Every entry in this file is a machine-learned estimate of what the listed functional would return, not a calculated or measured result. Some random noise has been added.

With the ML-estimated DFT-HSE06 functional, the incremental interstitial binding energy for an interstitial F atom held at a vacancy whose nearest neighbours include four B in Si (silicon) (remark: all defects neutral) works out to 3.5 eV.
The entry for an aluminum–vacancy defect pair (Al_Ge–V_Ge) in zinc-blende Si0.5Ge0.5 (#216, compositionally ordered alloy) records the ML-estimated DFT-HSE06 binding energy (positive if they attract) (between neutral defects) as 1.1 eV.
The attachment energy (one extra neutral interstitial joining a neutral cluster, positive if bound) obtained with ML-estimated DFT-HSE06 for diamond cubic Si (Fd-3m, No. 227) containing the O_i defect attached to the In4V cluster is 1.19 eV.
Here the binding energy of the complex (neutral pair from neutral constituents, energy released on pairing) for Cu on Ge's site next to W on Si's site in zinc-blende SiGe (F-43m, an ordered alloy) is given by ML-estimated DFT-HSE06 as about 1.0 eV.
ML-estimated DFT-HSE06 E_b (neutral defects, energy cost of separating the pair) for Zr_Si–Cl_i in diamond cubic Si (Fd-3m, no. 227): 2.1 eV.
The predicted cluster binding energy (isolated neutral vacancy and dopants minus the neutral cluster) for a cluster of one Mg and two Bi substituted next to a vacancy in Ge, using ML-estimated DFT-HSE06, is 4.9 eV.
In ML-estimated DFT-HSE06, the pair binding energy for neutral defects (energy released on pairing) associated with N on Ge's site next to interstitial Zn in zinc-blende SiGe (F-43m, an ordered alloy) is about 2.8 eV.
As for O on Ge's site next to vanadium on Ge's site in diamond-cubic Ge (Fd-3m), the binding energy (positive if they attract) (between neutral defects) with ML-estimated DFT-HSE06 comes out at 2.2 eV.
The ML-estimated DFT-HSE06 prediction for the association energy (positive means attraction) for neutral pair from neutral constituents of Cuᵢ–N(Si) in zinc-blende SiGe (F-43m, an ordered alloy) is 1.4 eV.
The binding energy (positive if they attract) (between neutral defects) that ML-estimated DFT-HSE06 assigns to a pair made of boron at an interstitial site and zinc substituting for germanium in zinc-blende SiGe (ordered alloy phase) is 2.4 eV.
The table lists the ML-estimated DFT-HSE06 binding energy (positive if they attract) (between neutral defects) for N_i–Zn_i in diamond-cubic Ge as about 2.2 eV.
